Learned estimates of DFT results (not simulated directly)

[ML-r²SCAN] cobalt(II) orthovanadate (Co₃V₂O₈) (P1̄): maximum spin moment within an atomic sphere = 2.53 μB
[ML-r²SCAN] MoInTa₃HfS₅O₃ (I4/mmm): maximum spin moment within an atomic sphere = 0.53 μB